Neural-network predictions for possibly hypothetical materials (not calculations).

Zn2Sn2Hg2SeS7 in R-3m; ML-r²SCAN; mh*: 0.90 mₑ
Mg-Zn-Al-Sn-O glass (cation ratio Mg:Zn:Al:Sn = 42:39:15:4); ML-r2SCAN+rVV10 (remark: a learned potential made the glass); formation energy per atom (E_form): -2.37 eV/atom